Formula	Functional	Shortest distance across the interface [angstrom]
Fm-3m PrH2(110) on Pnma Ni2Si(100)	ML-r2SCAN+rVV10	1.6
ZrS3(001) with a Pd4Se(001) overlayer	ML-r2SCAN+rVV10	2.3
MgTi2O5(001) with a Sr4P2O(001) overlayer	ML-r2SCAN+rVV10	2.4
CaO(100) with a RbF(100) overlayer, fit 2	ML-r2SCAN+rVV10	2.5
Se(10-10) with a PaAs(100) overlayer, fit 2	ML-r2SCAN+rVV10	2.7
Fm-3m Rh(111) on R-3 La4Ti3O12(0001)	ML-r2SCAN+rVV10	2.2
TaIr3(111) with a GeSb2Te4(0001) overlayer	ML-r2SCAN+rVV10	2.6
Li2O(111) with a Hf3Si2(100) overlayer	ML-r2SCAN+rVV10	2.2
Cu2ZnSnS4(001) with a CaCN2(01-12) overlayer, fit 2	ML-r2SCAN+rVV10	2.0
Fdd2 Sr3As4(110) on Pa-3 SrN2O6(110)	ML-r2SCAN+rVV10	2.5
hexagonal MoTe2(0001) with a PtSi(100) overlayer	ML-r2SCAN+rVV10	2.7
NaMgAs(001) with a GeSe(100) overlayer	ML-r2SCAN+rVV10	2.8
BaHCl(001) with a Na(111) overlayer	ML-r2SCAN+rVV10	2.8
Pm-3m LaPd3(100) on P-4m2 AlGaAs2(112) [zincblende (110)], fit 3	ML-r2SCAN+rVV10	2.4
cubic ZnO(100) with a Pt2B(0001) overlayer	ML-r2SCAN+rVV10	2.3
P63/mmc Co(0001) on P63/mmc SrCuAs(10-10)	ML-r2SCAN+rVV10	2.3
CaO2(001) with a Cu3NbSe4(110) overlayer	ML-r2SCAN+rVV10	1.9
InSb(111)A with a RbLuO2(0001) overlayer	ML-r2SCAN+rVV10	3.8
CoSi2(110) with a CuRhO2(10-14) overlayer, fit 2	ML-r2SCAN+rVV10	1.7
PbS(110) with a Si3Ge(112) [diamond structure (110)] overlayer, fit 2	ML-r2SCAN+rVV10	2.2
triclinic HfZrO4(101) [baddeleyite (-101)] with a CeO2(111) overlayer, fit 2	ML-r2SCAN+rVV10	2.1
TeO2(101) with a WP2(010) overlayer	ML-r2SCAN+rVV10	1.7
Pm-3m TmMg(110) on Fd-3m Ge(110), fit 2	ML-r2SCAN+rVV10	2.7
Cu2GeSe3(010) with a cubic CdS(110) overlayer	ML-r2SCAN+rVV10	2.3
Cu2O(110) with a cubic TaN(100) overlayer	ML-r2SCAN+rVV10	2.0
TaBO4(100) with a CoSi(100) overlayer	ML-r2SCAN+rVV10	1.8
VFeSb(110) with a W2C(010) overlayer	ML-r2SCAN+rVV10	1.9
KCuO2(110) with a Hf5Ge3(10-10) overlayer	ML-r2SCAN+rVV10	2.0
hexagonal ZnS(0001)A [4H polytype] with an YNi2(100) overlayer	ML-r2SCAN+rVV10	2.2
TiAlN2(001) [rock salt (100)] with a Tl(10-10) overlayer	ML-r2SCAN+rVV10	2.9
Y2BiO2(001) with a TaSi2(10-11) overlayer, fit 3	ML-r2SCAN+rVV10	2.8
CdCN2(11-20) with a Ti3AlN(110) overlayer	ML-r2SCAN+rVV10	2.0